Approximate values from a learned model (not simulated directly):

ML-r2SCAN+rVV10 run on Ti(0001) on B-ended HfB2(0001) (aluminium diboride structure) (remark: this method failed a lab check) finished: interfacial cleavage energy = 6.6 J m-2
ML-r2SCAN+rVV10 run on W(110) on TaN-ended TaN(0001) (ε-TaN structure) (remark: this method failed a lab check) finished: interfacial cleavage energy = 4.0 J m-2